Estimates, from a fitted model

Columns: ML-estimated heat of formation [eV atom⁻¹]; ML-estimated Debye temperature θ_D [K]
Ho₂GeBi₂O₈ is -2.5 333
CdClF5 is -1.4 200
ClF₂KO₂ is -1.1 206
Cs₃Bi₂I₆Br₃ is -1.1 111
TiPbS₄ is -0.9 211
Li₂Cr₂O₇ (lithium bichromate) [C2/c, No. 15] is -1.9 356
CoGe₂ (cobalt digermanide) is -0.14 397
Ag₂Si₅ is 0.06 374
Ta₂CuRh₃F₂₁ is -2.4 238
Ta₄Al [I4/m, No. 87] is -0.15 277
Al₃Cu₃Si₆Cl₄O₈ is -1.9 357
SrFeBr₄ is -1.6 165
S9Ni11 is -0.47 409
BiO₀.₈₆Se₀.₁₄Cl is -1.3 192
ScCoO₃ is -2.6 616
Be₃As₂ (beryllium arsenide) is -0.28 495